Machine-learning estimates for materials that may not exist (not calculations)

With ML-r2SCAN+rVV10, we obtain for the (100) facet of In₃TlP₄ (P4̄3m, no. 215) (from the bulk band edges) an ionization potential of 4.96 eV.
Calculations on monolayer WS₂ covered by amorphous Zr₀.₇Ti₀.₃O₁.₇₁N₀.₁₉ with ML-r2SCAN with hybrid band edges (remark: a learned potential made the glass; this method failed a lab check) yield a conduction band offset (Zr₀.₇Ti₀.₃O₁.₇₁N₀.₁₉ relative to WS₂) of 0.80 eV.
Calculations on the (112̄0) facet of Be₃ZnTe₄ (R3m, no. 160) with ML-DFT (r2SCAN) yield an ionization potential of 5.44 eV.
With ML-HSE06+SOC, we obtain for the Al₀.₀₆₂₅Ga₀.₉₃₇₅As₀.₀₆₂₅Sb₀.₉₃₇₅/MgSe₀.₃₁₂₅Te₀.₆₈₇₅ heterojunction grown on Zn₀.₀₆₂₅Mg₀.₉₃₇₅Te(001) (remark: this method failed a lab check) a conduction band offset of MgSe₀.₃₁₂₅Te₀.₆₈₇₅ with respect to Al₀.₀₆₂₅Ga₀.₉₃₇₅As₀.₀₆₂₅Sb₀.₉₃₇₅ of 0.91 eV.
Calculations on MoNi₂Ta₃ (P4/mmm, no. 123) with ML-DFT (r2SCAN) yield an enthalpy of formation of -0.14 eV per atom.
Calculations on the (100) facet of PbTl₂GeS₄ (P2₁/c, no. 14) (from the bulk band edges) with ML-r2SCAN+rVV10 yield an ionization potential of 5.24 eV.
Calculations on Pt₄Ho₃LaCa₂ (P4/mmm, no. 123) with ML-r2SCAN+rVV10, quasi-harmonic to first order yield a r2SCAN-calculated average linear thermal expansivity at T = 300 K of 11.0 ×10⁻⁶ K⁻¹.
Calculations on amorphous HfO₂ covered by crystalline Nb₃TiN₄, with 7 interfacial O atoms per nm² with ML-DFT (r2SCAN) (remark: a learned potential made the glass) yield a work of separation W_sep without relaxation of 4.23 J/m².
Calculations on ScSi₈Ge₂Te₁₄Mo₃ (I4/mmm, no. 139) with ML-r2SCAN+rVV10 yield a modulus of rigidity of 41.1 GPa.
With ML-r2SCAN+rVV10, we obtain for Ga4Te10IrPb2Au3 (P-1) (remark: without LO-TO splitting) a maximum zone-center phonon frequency (no LO-TO splitting) of 230 cm⁻¹.
With an ML model of the study of adsorption in HSE06 (starting from r2SCAN's structures), we obtain for the (10-11) surface of Cs2Rh3Sn (R-3m) an energy of adsorption of CO from the Heyd–Scuseria–Ernzerhof (HSE06) functional of -2.54 eV.
With ML-hybrid DFT (HSE06), we obtain for Ba₂NAt (R3̄m, no. 166) a predicted E_g of 1.87 eV.
With ML-DFT (r2SCAN), we obtain for the As–Sn antisite pair in SnLiAs (R3̄m, no. 166) (charge: 0) an E_f (close antisite pair) of 1.39 eV.
With ML-r2SCAN+rVV10, we obtain for RuMgSb (F4̄3m, no. 216) a plasma energy ħω_p of 5.54 eV.
With ML-r2SCAN+rVV10, we obtain for NiY₂O₅Br₂ (R3̄, no. 148) a predicted E_g of 0.13 eV.
Calculations on the ZnO (112̄0)/BaS (100) interface with ML-r2SCAN+rVV10 (remark: this method failed a lab check) yield a separation work of 0.89 J/m².
With ML-r2SCAN+U, we obtain for V₂Sr₄O₉ (I4̄2m, no. 121) a B_0 of 71 GPa.
With ML-r2SCAN+rVV10, we obtain for AlLa₈Sb₅ (I4̄, no. 82) a B_0 of 55 GPa.
Calculations on Zr(SeO3)2 (P21/c) with ML-DFT (r2SCAN) yield a high-frequency dielectric constant ε_∞ (r2SCAN) of 3.56.
With ML-r2SCAN+rVV10 with HSE06 band edges, we obtain for Mg_{In} in InAs (indium arsenide) (F4̄3m, no. 216) (remark: further charges may be stable) a (0/-1) acceptor level above the valence band of 0.02 eV.
With ML-DFT (r2SCAN), we obtain for DyCu4Al (P-6m2) an enthalpy of formation of -0.31 eV per atom.
Calculations on amorphous In87W7Si6 oxide with ML-r2SCAN+rVV10 (remark: a learned potential made the glass) yield an energy of formation of -1.91 eV per atom.
With ML-r2SCAN+rVV10 with HSE06 band edges, we obtain for RbHoO₂ (101̄4) deposited on TiS₃ (001), fit 2 (remark: 4f levels left out) a valence band offset of RbHoO₂ with respect to TiS₃ of 0.06 eV.
With ML-DFT (r2SCAN), we obtain for Cr and Si on each other's sites in Mn5Be3Cr5Si3 (I4/mcm) (charge: 0) an E_f (close antisite pair) of 0.97 eV.